Surrogate-model predictions

- cubic magnesium stannide (111)/trigonal magnesium antimonide (0001) interface: ML-predicted r2SCAN+rVV10 work of separation W_sep 1.39 J/m2